formula	space group	system	functional	remark	result
LaTa3O9	Pnma	N on O's site, in the growth that favours it most	ML-r2SCAN with HSE06 band edges	further charges may be stable	formation energy (charge -1, Fermi level at VBM) 3.84 eV
CeTa2Co2AsP2	Pmm2	-	ML-r2SCAN	-	lowest plasmon energy ħω_pl 19.6 eV
RbLi2BSe3	Pnma	-	ML-r2SCAN	-	vibrational Helmholtz energy A$_{vib}$ at 200 K 15.4 meV/atom
Ba$_{3}$Ni$_{8}$Pd	R3m, #160	-	ML-r2SCAN	-	g(E$_{F}$) 0.665 per eV per atom